A machine-learned model estimated all of the following values to approximate the stated functional; they are not calculations or measurements. Some random noise has been added.

The value we adopt for the ML-r²SCAN+rVV10 work of separation of the Ir (111)/anti-CdI2-structured Ta2C (0001) interface with 8.6 atoms/nm² of O (remark: this method has passed no lab check, and failed one on pairs that react) is 1.22 J/m².
The value we adopt for the ML-DFT (r2SCAN) work of separation after relaxation of Zn (0001) on scheelite-structured SrMoO4 (001) with C at a coverage of 2/3 ML where the two meet (remark: not checked against measurements) is 0.07 J/m².
The ML-r²SCAN+rVV10 prediction for the relaxed separation work of Mo (110) on CrB-structured NbB (111) with 8.7 F atoms per square nanometre trapped beneath the film (remark: this method has passed no lab check, and failed one on pairs that react) is 1.4 J/m².
We consider Sr-ended cubic perovskite-structured SrMoO3 (001) covered first with H impurities at 2.5e14 cm⁻² and then with Cu (111) (remark: not checked against measurements), for which the ML-DFT (r2SCAN) relaxed work of adhesion is 0.8 J/m².
Here the relaxed interfacial work of separation for Ag (111) in contact with TaN (001) (rock salt type) across an interface containing H at an areal density of 14.2 nm^-2 (remark: this method has passed no lab check, and failed one on pairs that react) is given by ML-r²SCAN+rVV10 as about 1.44 J/m².
The work of separation (relaxed, with the impurity staying on whichever surface gives the lower energy) that ML-r²SCAN+rVV10 assigns to the Cr (110)-on-bixbyite-structured Y2O3 (110) interface carrying B at a dose of 7.6e14 cm^-2 (remark: this method failed a lab check: a work of adhesion's change between two substrates) is 1.6 J/m².
At the ML-DFT (r2SCAN) level, the relaxed adhesion energy (work per area to split the interface, minimized over which surface keeps the impurity) for a layer of Ir (001) on a substrate of ruthenium diboride-structured RuB2 (110) with 0.42 ML of F sandwiched between them (remark: not checked against measurements) is about 0.9 J/m².
The short answer is that the ML-DFT (r2SCAN) work of separation after relaxation for Au (001) on Fe2P-structured Pd2Si (11-21) with 6.6 B atoms per square nanometre between them (remark: not checked against measurements) is 1.4 J/m².
Question: For the Nb (110)/rock salt-structured LiF (110) interface with 9.0e14 Ti atoms per square centimetre (remark: this method failed a lab check: a work of adhesion's change between two substrates), what is the work of separation (relaxed separated slabs minus the joined interface, per unit area, with the impurity on its preferred side) in ML-r²SCAN+rVV10? Answer: about 1.5 J/m².
For an interface holding B at 0.57 monolayer coverage between Pd (111) and Hf-ended orthorhombic perovskite-structured SrHfO3 (101) (remark: this method failed a lab check: a work of adhesion's change between two substrates), the work of separation expected from ML-r²SCAN+rVV10 is about 1.5 J/m².
The value we adopt for the ML-r²SCAN+rVV10 relaxed separation work of a layer of Bi (0001) on a substrate of MnP-structured NiSi (111) with 1.2e15 B atoms per square centimetre sandwiched between them (remark: this method has passed no lab check, and failed one on pairs that react) is 0.6 J/m².
When In (101) on wurtzite-structured ZnO (11-20) with 3.4e14 atoms/cm² of Cl between them (remark: not checked against measurements) is treated with ML-DFT (r2SCAN), the interfacial work of separation is 0.6 J/m².
